1. ScZr2Ni3 [P4/mmm, No. 123]: ML-r2SCAN density of states at the Fermi level with spin-orbit coupling 0.83 per eV per atom
2. BaSnF4 [Amm2, No. 38]: ML-r2SCAN shifted to the HSE06 gap Abbe number (ν_d) 30.5
3. MgNi2Cl4 [I41/amd, No. 141], at 300 kelvin: ML-r2SCAN+U lattice thermal conductivity including grain-boundary scattering (100 nm grains) 2.66 W m⁻¹ K⁻¹
4. CaZr2Al6 [P6/mmm, No. 191]: ML-r2SCAN density of electronic states at ε_F 0.308 per eV per atom